Surrogate-model predictions

[ML-HSE06] HfO2 (Pca21), Sn_Hf-V_O pair: binding energy (positive if they attract) (Sn_Hf(0) + v_O(0) → Sn_Hf–v_O(0)) = 1.54 eV
[ML-estimated HSE06] wurtzite GaN (P63mc), Fe on Ga's site next to Hf on Ga's site: binding energy of the pair in charge state +1 = 0.09 eV